Approximate values: calculated results with some random noise added.

Based on approximate HSE06, the pair binding energy (positive means attraction) for S_{O}^0 + v_{O}^0 ⇌ (S_{O}–v_{O})^0 for S on O's site next to a vacancy of O in wurtzite ZnO (P63mc) is estimated at -0.3 eV.
Using approximate r2SCAN, we find that the upper bound on the migration barrier in the (1 0 0) plane for interstitial phosphorus diffusion in θ-Al2O3 (C2/m, q = +5) (remark: r2SCAN's barrier changed by +0.41 eV from the smaller supercell to the larger, so it may not be converged in the cell's size; In r2SCAN a form with the displaced host atom further from the guest, or the host further rearranged, lies up to 0.6 eV below the lowest compact form) is 2.86 eV.
Approximate r2SCAN | a nearest-neighbor Ca_{Ga}–In_{Ga} pair in wurtzite GaN (P63mc) | minimum energy found with respect to the nearest pair for charge -1 and defect–defect distance 4.5 Å | about 0.11 eV
Checked the approximate HSE06 Em along [0 1 0] for As migration by the interstitial mechanism in GeO2 (P42/mnm, rutile, charge +3) and got 1.81 eV.
For HfSeS on WSeS (remark: this method failed a lab check: barrier for holes), the valence band offset of WSeS with respect to HfSeS at the approximate r2SCAN+rVV10 with HSE06 band edges level of theory is about 0.61 eV.
For a system consisting of a Σ5(210) grain boundary in Ir with Si at interstitial site 1 and B at interstitial site 2 (2-fold supercell), the approximate r2SCAN grain boundary segregation energy per defect is -1.6 eV.
For the pair binding energy (positive means attraction) for neutral pair from neutral constituents for a nearest-neighbor Sr_{Hf}–F_{i} pair in baddeleyite-type HfO2 (remark: Sr_Hf–F_i(0) can rearrange into a lower defect; the host may rearrange around Sr_Hf–F_i(0); Sr_Hf–F_i can rearrange into a lower defect; the host may rearrange around Sr_Hf(0); the host may rearrange around F_i(0); F_i can rearrange into a lower defect), the approximate HSE06 value is 1.7 eV.
At the approximate dielectric-dependent hybrid + spin-orbit coupling level, the valence band offset of LaScO3 with respect to KTa0.25Sb0.75O3 for the LaScO3/KTa0.25Sb0.75O3 interface, strained to KSbO3 (001) is about 1.1 eV.
Evaluating the pair binding energy (positive means attraction) for neutral pair from neutral constituents for a nearest-neighbor Ge_{La}–v_{O} pair in hexagonal La2O3 (P-3m1) with approximate HSE06 gives 2.3 eV.
Approximate r2SCAN+rVV10 with HSE06 band edges puts the conduction band offset of HgI2 with respect to In2Se3-tet for monolayer HgI2 stacked on monolayer In2Se3-tet at 0.16 eV.
When the Zn impurity in Pt at T = 650 K is treated with approximate r2SCAN, the ΔG_seg at grain boundaries is 0.26 eV.
For a nearest-neighbor Si_{Hf}–v_{O} pair in HfO4Zr (Pc, compositionally ordered alloy), the pair binding energy (positive means attraction) for Si_{Hf}^0 + v_{O}^2+ ⇌ (Si_{Hf}–v_{O})^2+ at the approximate r2SCAN level of theory is 1.62 eV.
For the φBp of V3Pt/GaSb(110) (remark: this method failed its lab check), approximate r2SCAN with HSE06 band edges yields -0.11 eV.
Going by approximate HSE06, the site energy when replacing germanium in the interior of Si0.75Ge0.25, with the main interface site taken as zero for As in place of Ge or Si at the interface of Si0.75Ge0.25 on Si(001) (1.69×10¹⁴ per cm²) (remark: the alloy is an ordered stand-in) should be -0.04 eV.
Checked the approximate r2SCAN+rVV10 with HSE06 band edges φBn for Fm-3m TaN(100) on I41/amd HfSiO4(110) (remark: this method failed a lab check: a barrier's change between two metals on one substrate) and got 1.2 eV.
